Machine-learning estimates for known or invented materials (not calculations):

ML-r2SCAN with hybrid band edges run on a-P₀.₉Y₀.₁O₂.₄–1L-MoS₂ interface (remark: a learned potential made the glass; this method failed a lab check) finished: electron barrier = 2.98 eV
ML-r2SCAN with hybrid band edges run on amorphous Si0.7Hf0.3S2 on GaN (remark: a learned potential made the glass; this method failed a lab check) finished: electron barrier = 1.84 eV
ML-r2SCAN with hybrid band edges run on amorphous Ti0.9Mg0.1O1.9 on 4H-SiC (remark: a learned potential made the glass; this method failed a lab check) finished: electron barrier = -0.39 eV
ML-r2SCAN with hybrid band edges run on a-Al₀.₉B₀.₁O₀.₆Sb₀.₆–GaN interface (remark: a learned potential made the glass; this method failed a lab check) finished: electron barrier = 1.32 eV
ML-r2SCAN with hybrid band edges run on a-Al₀.₈Ba₀.₂O₁.₄–1L-MoSe₂ interface (remark: a learned potential made the glass; this method failed a lab check) finished: electron barrier = 2.55 eV
ML-r2SCAN with hybrid band edges run on a-Ta₀.₆Be₀.₄O₁.₉–Si interface (remark: a learned potential made the glass; this method failed a lab check) finished: electron barrier = 0.83 eV
ML-r2SCAN with hybrid band edges run on amorphous Dy1O0.33N0.78 on InAs (remark: a learned potential made the glass; this method failed a lab check; 4f levels left out) finished: electron barrier = 1.81 eV
ML-r2SCAN with hybrid band edges run on a-Hf₀.₉Si₀.₁O₂–SiGe interface (remark: a learned potential made the glass; this method failed a lab check) finished: electron barrier = 2.14 eV